CuYCr4S8 (No. 216), at 300 K / ML-r2SCAN meta-GGA / thermal diffusivity α (lattice only) 3.14 mm²/s
Li2MnSnS4 (Pc), at 300 K / ML-r2SCAN meta-GGA / thermal diffusivity α (lattice only) 4.0 mm²/s
RbSm3GeS7 (No. 107), at 300 K / ML-r2SCAN meta-GGA / thermal diffusivity α (lattice only) 0.93 mm²/s
Si3TcSe2S6 (No. 156), at 300 K / ML-r2SCAN+rVV10 / thermal diffusivity α (lattice only) 13.0 mm²/s
CsRbTiO3 (No. 63), at 300 K / ML-r2SCAN meta-GGA / thermal diffusivity α (lattice only) 1.35 mm²/s
ZrCoSnO4 (No. 135), at 300 K / ML-r2SCAN meta-GGA / thermal diffusivity α (lattice only) 1.45 mm²/s
Ag2YCl5 (Pnma), at 300 K / ML-r2SCAN+rVV10 / thermal diffusivity α (lattice only) 0.334 mm²/s
Mg2Ga2Te5 (P-3m1), at 300 K / ML-r2SCAN+rVV10 / thermal diffusivity α (lattice only) 2.09 mm²/s
Hg2OClF (Cmme), at 300 K / ML-r2SCAN meta-GGA / thermal diffusivity α (lattice only) 0.56 mm²/s
CsNdSe2 (No. 72), at 300 K / ML-r2SCAN+rVV10 / thermal diffusivity α (lattice only) 1.60 mm²/s
BaCoOSe (Cmcm), at 300 K / ML-r2SCAN meta-GGA / thermal diffusivity α (lattice only) 1.61 mm²/s
K4MgAs2 (R-3m), at 300 K / ML-r2SCAN+rVV10 / thermal diffusivity α (lattice only) 1.15 mm²/s
Mn2TaO6 (No. 136), at 300 K / ML-r2SCAN+U / thermal diffusivity α (lattice only) 3.25 mm²/s
Mg2Al2Cd2SnTe5 (No. 12), at 300 K / ML-r2SCAN+rVV10 / thermal diffusivity α (lattice only) 1.60 mm²/s
Cu4MnSi2O7 (C2), at 300 K / ML-r2SCAN meta-GGA / thermal diffusivity α (lattice only) 0.72 mm²/s
ordered La2Te0.75Se0.75S1.5 (No. 160), at 300 K / ML-r2SCAN+rVV10 / thermal diffusivity α (lattice only) 1.44 mm²/s
AlMoO3 (No. 15), at 300 K / ML-r2SCAN+U / thermal diffusivity α (lattice only) 8.2 mm²/s
Zn4TeWO10 (No. 65), at 300 K / ML-r2SCAN meta-GGA / thermal diffusivity α (lattice only) 0.91 mm²/s
cadmium pyrotantalate (No. 74), at 300 K / ML-r2SCAN meta-GGA / thermal diffusivity α (lattice only) 0.67 mm²/s
La7GdSi4C4O28 (No. 2), at 300 K / ML-r2SCAN meta-GGA / thermal diffusivity α (lattice only) 0.92 mm²/s
rubidium gadolinium bis(molybdate) (No. 15), at 300 K / ML-r2SCAN meta-GGA / thermal diffusivity α (lattice only) 0.84 mm²/s
Rb2Sr(CO3)2 (No. 166), at 300 K / ML-r2SCAN meta-GGA / thermal diffusivity α (lattice only) 0.55 mm²/s
YCuAg2PbSe3S (No. 63), at 300 K / ML-r2SCAN meta-GGA / thermal diffusivity α (lattice only) 0.347 mm²/s
Sr4PtO6 (No. 167), at 300 K / ML-r2SCAN meta-GGA / thermal diffusivity α (lattice only) 1.64 mm²/s